Approximate values from a learned model (not simulated directly).

ML-r2SCAN run on Sr3Au on top of amorphous alumina, interfacial oxygen 2 nm⁻² (remark: a learned potential made the glass; this method failed a lab check) finished: effective work function = 3.21 eV
ML-r2SCAN run on crystalline HfTl on top of amorphous alumina, interfacial oxygen 7 nm⁻² (remark: a learned potential made the glass; this method failed a lab check) finished: effective work function = 4.12 eV
ML-r2SCAN run on largely disordered Y3Pt on top of amorphous alumina (remark: a learned potential made the glass; this method failed a lab check) finished: effective work function = 3.30 eV
ML-r2SCAN run on LuRe on top of amorphous zirconia (remark: a learned potential made the glass; this method failed a lab check) finished: effective work function = 3.56 eV